Surrogate-model predictions

tetragonal Sn(101)/cubic BaNbO3(111)
functional: ML-r2SCAN+rVV10
ideal work of separation: 2.14 J/m2

hexagonal WN(0001)/orthorhombic NiGe(001)
functional: ML-r2SCAN+rVV10
ideal work of separation: 3.84 J/m2

P6/mmm TaB2(0001) on C2/m TaAs2(20-1)
functional: ML-r2SCAN+rVV10
ideal work of separation: 3.8 J/m2

tetragonal MgSiAs2(101)/tetragonal AlInAs2(100) [zincblende (110)]
functional: ML-r2SCAN+rVV10
ideal work of separation: 0.98 J/m2

cubic ErSb(100)/β-PbF2(111)
functional: ML-r2SCAN+rVV10
remark: this method failed a lab check: work of separation
ideal work of separation: 0.86 J/m2

cubic ZrMo2(111)/trigonal CaMg2Sb2(0001)
functional: ML-r2SCAN+rVV10
remark: this method failed a lab check: work of separation
ideal work of separation: 2.38 J/m2

rhombohedral Sb(0001)/cubic Rb2TeCl6(111)
functional: ML-r2SCAN+rVV10
remark: this method failed a lab check: work of separation
ideal work of separation: 0.24 J/m2

cubic Cu3Au(111)/L21 Co2MnAl(111)
functional: ML-r2SCAN+rVV10
ideal work of separation: 3.23 J/m2